According to ML-DFT-r2SCAN, PtIrZr$_{6}$ (I4/mmm, No. 139) has an E$_{f}$ of -0.5 eV/atom.